Estimates, from a fitted model

# ML-estimated bulk modulus [GPa]; ML-estimated Debye temperature [kelvin]; ML-estimated average atomic volume [Å³]; ML-estimated total thermal conductivity [W/(cm K)]
Ba5I6N2O7 = 26.5 151 27.5 0.0088
Tm2S2O7 [Fd-3m, cubic] = 84 362 12.92 0.0306
Fe2AlC = 180 553 10.54 0.179
Sr4Cr2As3 = 50.0 249 26.4 0.0201
CsEuFe4P0.8As3.2 = 51 265 20.3 0.0211
Sn0.9Sr0.1I2 = 17.4 120 39.1 0.00462
Y2Al4O9 [Pbam] = 185 738 10.60 0.102
YSi2C2 [P4/mbm, tetragonal] = 126 602 13.01 0.314
Eu2Zr2S7 = 76 292 22.0 0.0133
Ag3P = 81 203 17.45 0.263
Os2Cu [P63/mmc, hexagonal] = 280 388 13.54 0.499
Ca6Fe23 [Fm-3m, cubic] = 94 353 15.32 0.178
NbGaSe4 = 33.4 220 24.5 0.0175
Na24Au136 = 116 178 18.62 0.92
Mg5Zn3 [I4/mcm, tetragonal] = 48.0 352 19.03 0.471
HoCo4Pd [F-43m, cubic] = 148 327 14.19 0.215
K3In3Co2O8 = 104 373 14.24 0.0440
KCa3P3O11 = 70 508 13.57 0.0186
Sc2CrO6 = 137 505 11.74 0.052
CoH2NO5 = 32.0 356 9.77 0.0196
KSbMoO5 = 26.7 252 16.98 0.0168
Fe2PtS4 = 75 310 16.68 0.0464
CaGa6 = 58 278 20.0 0.206
Fe5SiP2 = 174 485 11.51 0.0446